| Formula | Symmetry | System | Functional | Remark | Result |
|---|---|---|---|---|---|
| YPd2Au | C2 | - | ML-r2SCAN meta-GGA | - | plasma frequency 3.9 eV |
| VIr3 on 4H-SiC(0001) | - | - | ML-r2SCAN with HSE06 band edges | this method failed a lab check | electron barrier 1.9 eV |
| monoclinic Sc6TiIr2O15 | C2/m | (100) facet | ML-r2SCAN meta-GGA | - | ionization potential 4.2 eV |
| SrSi6N8 | Imm2 | C on N's site, in the growth that favours it most | ML-r2SCAN with HSE06 band edges | further charges may be stable | formation energy with Fermi level in mid gap 1.3 eV |
| Zn12Cd3Te5Se10 | I-4 | - | ML-r2SCAN+rVV10 | - | shear modulus 24 GPa |
| Pm-3m LaMg(100) on P-4m2 AlGaAs2(100) [zincblende (110)] | - | - | ML-r2SCAN+rVV10 with HSE06 band edges | this method failed a lab check | electron barrier 0.9 eV |
| orthorhombic Cs2TbCl5 | Pnma | (210) facet | ML-r2SCAN+rVV10 | - | surface energy 0.3 J/m² |
| orthorhombic YGa6 | Cmcm | (010) facet | ML-r2SCAN meta-GGA | - | work function 4.3 eV |
| trigonal MgBe4Se5 | P3m1 | - | ML-r2SCAN meta-GGA | - | mean electron mass 0.5 electron masses |
| orthorhombic ordered Sr0.5Ca0.5Al2O4 | Imm2 | at 300 K | ML-r2SCAN meta-GGA | - | isotopically pure lattice thermal conductivity 3.1 W/(m K) |
| MgAg2 | I4/mmm | neutral Ag vacancy, Ag-rich | ML-r2SCAN meta-GGA | - | defect formation energy 0.7 eV |
| monoclinic LaY15W16O48 | Cm | - | ML-r2SCAN+U | - | shear modulus 71 GPa |
| BiInWO6 | Pna21 | - | ML-r2SCAN meta-GGA | without LO-TO splitting | top optical phonon 887 cm⁻¹ |
| rhombohedral Cu6Hg3O4S12 | R3 | chlorine replacing sulfur | ML-r2SCAN with HSE06 band edges | further charges may be stable | transition level above valence band (0/-1) 0.7 eV |
| monoclinic CuBeGaSeS2 | Cc | at 300 K | ML-r2SCAN meta-GGA | - | isotopically pure lattice thermal conductivity 10 W/(m K) |
| amorphous Si55Y17La16Al12 oxide | - | - | ML-r2SCAN meta-GGA | a learned potential made the glass | static dielectric constant 10 |